1. tetragonal V4Fe5Ga (No. 123): ML-r2SCAN meta-GGA stiffness coefficient c12 66 GPa